Throughout this document, values are a machine-learned model's estimates of what the named functional would produce, not calculations or measurements. Some random noise has been added.

As for a complex of one Te atom in place of a host O atom and a vacant In site at nearest-neighbour separation in In2O3, the binding energy (cost of moving the two defects far apart, all species neutral) with ML-estimated HSE06 comes out at 6.8 eV.
The relaxed work of separation (impurity left on the energetically preferred surface) obtained with ML-estimated r2SCAN for a film of Au(111) on VC(001) (rock salt structure) with 9.3 atoms/nm² of S at the interface (remark: not checked against measurements) is about 0.32 J/m².
The ML-estimated r2SCAN number for the segregation energy (final minus initial energy as the dopant leaves the semiconductor interior for the best interface site) of Ga substituting for Si at the boundary between Si(110) and a film of Ca (remark: an idealized interface) is about -0.8 eV.
Property: dopant segregation energy (best interface site relative to the semiconductor interior, negative if the interface is preferred); system: interstitial Pt at the buried interface of TiPt8-covered Si(110) (remark: an idealized interface); ML-estimated r2SCAN value: -3.0 eV.
[ML-estimated HSE06] The pairwise binding energy for Ga at a site normally held by Si and the Au interstitial on neighbouring sites in silicon (remark: all defects neutral) is 1.0 eV.
Going by ML-estimated HSE06, the interstitial trapping energy for the NV cluster in Ge (Fd-3m) with the Cl interstitial attached (remark: all defects neutral) should be about 3.28 eV.
For an extra Ru atom between lattice sites at the buried interface of amorphous Ta0.7Ga0.3O2.2-covered Si(001) (remark: an idealized interface; a learned potential made the glass), the ML-estimated r2SCAN segregation energy (final minus initial energy as the dopant leaves the semiconductor interior for the best interface site) is about 0.8 eV.
